amorphous Zr65B18La17 by ML-r²SCAN (remark: a learned potential made the glass; the modulus is about 15% above a fully relaxed glass's) → elastic modulus 60 GPa
HfTeSe4 homobilayer by ML-r2SCAN+rVV10 (remark: this method failed a lab check) → work of adhesion 0.276 J m-2
CdZnTe2 (R3m, rhombohedral), Cd-on-Te antisite defect by ML-HSE (remark: further charges may be stable) → (-1/0) CTL above the VBM 1.49 eV
64.1SiO2·25.4TiO2·10.5La2O3 glass by an ML model of a learned potential → specific mass 3.40 g/cc
Zr2Rh on top of BP(001) by ML-r²SCAN → interface energy E_int 0.19 J m-2
a-Er0.6Sr0.4O0.79N0.34/4H-SiC heterojunction by ML-r2SCAN with hybrid band edges (remark: a learned potential made the glass; this method failed a lab check; 4f levels left out) → ΔEc (Er0.6Sr0.4O0.79N0.34 relative to 4H-SiC) -0.44 eV
RhAg2NaCl8 (P-1, triclinic) by ML-r2SCAN+rVV10 → valence-band hole effective mass 3.8 m_0
CdHgAt4 (P-4m2, tetragonal) by ML-HSE → electronic part of the relative permittivity (εel) 5.89
Ga2RuLi (111) (Fm-3m, cubic) by ML-r²SCAN → electron work function 3.48 eV
Ni2LaSb2 (R-3m, rhombohedral) by ML-r²SCAN → bulk resistivity at room temperature 34.4 μΩ cm
62SiO2·27HfO2·11ZrO2 glass by ML-r²SCAN (remark: a learned potential made the glass) → dielectric constant κ (static) 7.5
P6/mmm ZrB2(10-11) on F-43m BeSe(110) by ML-r2SCAN+rVV10 with HSE06 band edges (remark: this method failed a lab check) → n-type Schottky barrier 1.31 eV
junction between In0.5Ga0.5As and In0.25Ga0.75As on Al0.9375Ga0.0625P(110) by ML-HSE06 + SOC (remark: this method failed a lab check) → VBM of In0.5Ga0.5As relative to In0.25Ga0.75As 0.10 eV
LaAl0.75Sc0.25O3/LaAlO3 on NdGaO3(001) by an ML model of a dielectric-dependent hybrid + SOC (remark: this method failed a lab check) → CBM of LaAlO3 relative to LaAl0.75Sc0.25O3 -0.47 eV
GaLaBaSe4 (P21/m, monoclinic), at 300 K by ML-r2SCAN+rVV10 → lattice thermal conductivity without isotope scattering 0.72 W/m·K
BiScO3 (0001) (R-3, rhombohedral) by ML-r²SCAN → ionization energy 4.59 eV
junction between BiScO3 and Ba0.5Ca0.5Sn0.25Ge0.75O3 on CaTiO3(001) by an ML model of a dielectric-dependent hybrid + SOC (remark: this method failed a lab check) → CBM of Ba0.5Ca0.5Sn0.25Ge0.75O3 relative to BiScO3 -1.81 eV
AlZn3Pt2Ca2 (Cm, monoclinic) by ML-r²SCAN → modulus of rigidity 28.6 GPa
Ge13As11Te33Se43 glass by ML-r2SCAN+rVV10 (remark: a learned potential made the glass) → gravimetric density 4.80 g/cc
a-SiO2/a-HfO2 (oxide layer: 75% Mo + 25% Zr) by ML-r²SCAN (remark: a learned potential made the glass; this method failed a lab check; the HfO2 is largely crystalline) → ΔVt -0.212 V
junction between GaN and Mg0.3125Zn0.6875O on ZnO(10−10) by ML-HSE06 + SOC (remark: this method failed a lab check) → VBM of GaN relative to Mg0.3125Zn0.6875O 0.27 eV
amorphous B63La26In11 oxide by ML-r²SCAN (remark: a learned potential made the glass) → dielectric constant κ (static) 10.9
Ge2InBTe4 (I-4) by ML-r²SCAN → r2SCAN-BTE orientationally averaged lattice thermal conductivity at room temperature in the isotopically pure limit 1.66 W/m·K
Ga18Te10Se39S33 glass by ML-HSE (remark: a learned potential made the glass) → predicted band gap Eg excluding band-tail states 1.66 eV